# Learned estimates of DFT results

1. Ge3Si13 (P1, No. 1): ML-r2SCAN shifted to the HSE06 gap direct optical absorption onset E_onset at 10 μm⁻¹ 3.05 eV
2. Cl3OY2 (C2/m, No. 12): ML-r2SCAN+rVV10 shifted to the HSE06 gap direct optical absorption onset E_onset at 10 μm⁻¹ 1.95 eV
3. AgGeSbTe3 (P21/m, No. 11): ML-r2SCAN+rVV10 shifted to the HSE06 gap direct optical absorption onset E_onset at 10 μm⁻¹ 1.16 eV
4. Br2MoN (Ama2, No. 40): ML-r2SCAN+U+rVV10 shifted to the HSE06 gap direct optical absorption onset E_onset at 10 μm⁻¹ 2.10 eV
5. Zn2TiO4 (zinc orthotitanate) (C2, No. 5): ML-r2SCAN shifted to the HSE06 gap direct optical absorption onset E_onset at 10 μm⁻¹ 4.69 eV
6. CdF6Pt (R-3, No. 148): ML-r2SCAN shifted to the HSE06 gap direct optical absorption onset E_onset at 10 μm⁻¹ 5.49 eV
7. ZnBe2Se3 (P61): ML-r2SCAN+rVV10 shifted to the HSE06 gap direct optical absorption onset E_onset at 10 μm⁻¹ 4.83 eV
8. GdO24Sc15 (C2, No. 5): ML-r2SCAN shifted to the HSE06 gap direct optical absorption onset E_onset at 10 μm⁻¹ 6.37 eV
9. BiCaCdSbSr (Pc, No. 7): ML-r2SCAN shifted to the HSE06 gap + spin-orbit coupling direct optical absorption onset E_onset at 10 μm⁻¹ 1.58 eV
10. Ba3Ta2Ti3O15 (P21): ML-r2SCAN+U shifted to the HSE06 gap direct optical absorption onset E_onset at 10 μm⁻¹ 4.68 eV
11. K2GeTe3O12 (R-3m): ML-r2SCAN shifted to the HSE06 gap direct optical absorption onset E_onset at 10 μm⁻¹ 4.59 eV
12. BrCl2CsZn (Pnma, No. 62): ML-r2SCAN+rVV10 shifted to the HSE06 gap direct optical absorption onset E_onset at 10 μm⁻¹ 6.13 eV